Estimated by a model fitted to DFT

Fm3̄m YH₂(110) on a P6/mmm TiB₂(101̄1) substrate was studied in surrogate r2SCAN+rVV10, where its work of separation equals 1.9 J m⁻². Within surrogate r2SCAN+rVV10, the interface between Fe(110) and Y₂Si₂O₇(110) (remark: this method failed a lab check: a work of adhesion's change between two substrates) is found to have a work of separation of 1.3 J m⁻². Pm3̄m TaIr₃(100) on an I4/mmm Bi₂O₂Se(103) substrate was studied in surrogate r2SCAN+rVV10 (remark: this method failed a lab check: work of separation), where its work of separation equals 2.9 J m⁻². Within surrogate r2SCAN+rVV10, the interface between Ti(0001) and B-terminated MoB₂(0001) (remark: this method has passed no lab check, and failed one on pairs that react) is found to have a work of separation of 7.6 J m⁻². R-3m RbLaSe2(0001) on R-3 MnTiO3(0001) was studied in surrogate r2SCAN+rVV10, where its work of separation equals 0.5 J m⁻². P6₃/mmc TiSe(101̄0) on a P6/mmm YB₂(101̄0) substrate was studied in surrogate r2SCAN+rVV10, where its work of separation equals 3.7 J m⁻². Fm3̄m Fe₃Si(111) on a R3̄m Bi(0001) substrate was studied in surrogate r2SCAN+rVV10, where its work of separation equals 1.5 J m⁻². Within surrogate r2SCAN+rVV10, Pm3̄m SmRh(100) on a P3̄1c Ti₃O(101̄1) substrate is found to have a work of separation of 4.6 J m⁻². Within surrogate r2SCAN+rVV10, P4/nmm InBi(102) on P6/mmm MgB2(10-10) is found to have a work of separation of 1.3 J m⁻². Within surrogate r2SCAN+rVV10, P6₃/mmc InGaO₃(101̄2) on a Fm3̄m Mg₂Ge(110) substrate is found to have a work of separation of 1.8 J m⁻². Pm3̄m TmTl(110) on a Pnma ThSe₂(100) substrate was studied in surrogate r2SCAN+rVV10 (remark: this method failed a lab check: work of separation), where its work of separation equals 1.3 J m⁻². Within surrogate r2SCAN+rVV10, Fm3̄m Ag(110) on a P6/mmm ThIr₅(101̄0) substrate is found to have a work of separation of 2.6 J m⁻². Ag(001) on InTaO4(−111) (wolframite structure) was studied in surrogate r2SCAN+rVV10 (remark: this method failed a lab check: a work of adhesion's change between two substrates), where its work of separation equals 0.8 J m⁻². Within surrogate r2SCAN+rVV10, Ag(001) on CaSnO3(001) (orthorhombic perovskite structure) (remark: this method failed a lab check: a work of adhesion's change between two substrates) is found to have a work of separation of 1 J m⁻². P2₁/m TaS₃(102̄) on a P3̄m1 Sc₂C(0001) substrate was studied in surrogate r2SCAN+rVV10, where its work of separation equals 3.1 J m⁻². Fd3̄m HfMo₂(110) on a P3̄1m BaSb₂O₆(101̄1) substrate was studied in surrogate r2SCAN+rVV10 (remark: this method failed a lab check: work of separation), where its work of separation equals 3.8 J m⁻². Within surrogate r2SCAN+rVV10, Pm3̄m LaCd(100) on a P4̄2₁c Pd₄S(001) substrate is found to have a work of separation of 4.1 J m⁻². Within surrogate r2SCAN+rVV10, Fm3̄m PtSn₂(110) on a F4̄3m InSb(100) substrate (remark: this method failed a lab check: work of separation) is found to have a work of separation of 0.8 J m⁻². Pm-3m MgAu(111) on P63/mmc Ti2InN(0001) was studied in surrogate r2SCAN+rVV10, where its work of separation equals 3.3 J m⁻². Within surrogate r2SCAN+rVV10, the interface between CuPd(110) and LiAlO₂(100) (remark: this method failed a lab check: a work of adhesion's change between two substrates) is found to have a work of separation of 0.8 J m⁻². Cmc2₁ K₂Se₃(110) on a Fd3̄m Si(111) substrate was studied in surrogate r2SCAN+rVV10, where its work of separation equals 1.4 J m⁻². Within surrogate r2SCAN+rVV10, P3̄1m Ta₂N(101̄0) on a C2/m NbSb₂(001) substrate is found to have a work of separation of 3.5 J m⁻². Within surrogate r2SCAN+rVV10, Cmcm Nb₂B₃(010) on a P6/mmm AlB₂(0001) substrate is found to have a work of separation of 4.7 J m⁻². Pm3̄m LaSn₃(111) on a Fm3̄m Co₂MnSi(111) substrate was studied in surrogate r2SCAN+rVV10, where its work of separation equals 3 J m⁻². Pnma CoB(001) on a Cmcm CsCuO(010) substrate was studied in surrogate r2SCAN+rVV10 (remark: this method failed a lab check: work of separation), where its work of separation equals 0.8 J m⁻². Within surrogate r2SCAN+rVV10, Pm3̄m RuAl(110) on a P6₃/mmc LiNbO₂(0001) substrate (remark: this method failed a lab check: work of separation) is found to have a work of separation of 1 J m⁻². Within surrogate r2SCAN+rVV10, Pm3̄m TbZn(110) on a Pm3̄m LaSn₃(110) substrate is found to have a work of separation of 2 J m⁻². the interface between Al₃Sc(111) and HfN(110) was studied in surrogate r2SCAN+rVV10 (remark: this method has passed no lab check, and failed one on pairs that react), where its work of separation equals 3.1 J m⁻². Within surrogate r2SCAN+rVV10, Fm3̄m Pt(111) on a P6₃/mmc CrSb(0001) substrate is found to have a work of separation of 4 J m⁻². P6₃/mmc Na₃Sb(0001) on a R3̄ La₄Ti₃O₁₂(0001) substrate was studied in surrogate r2SCAN+rVV10, where its work of separation equals 1.4 J m⁻². Within surrogate r2SCAN+rVV10, I4/mmm Gd2BiO2(101) on Fm-3m ThN(100) is found to have a work of separation of 1.7 J m⁻². Pm3̄m YbIn(111) on a Cmcm BaPd(010) substrate was studied in surrogate r2SCAN+rVV10, where its work of separation equals 1.5 J m⁻².